Predictions of a model fitted to DFT for real and hypothetical materials:

With ML-r2SCAN meta-GGA, we obtain for AuIr₂InB in P4/mmm a T_vis of a 10 nm film of 27.0 %. Calculations on TaNb₂AlNi₅ in Pm with ML-r2SCAN meta-GGA yield a T_vis of a 10 nm film of 16.8 %. Calculations on CaY₄Cu₅ in P4/mmm with ML-r2SCAN meta-GGA yield a T_vis of a 10 nm film of 52.6 %. Calculations on Ba₂Te₄PdAu₁₁ in Pm with ML-r²SCAN+rVV10 yield a T_vis of a 10 nm film of 31.9 %.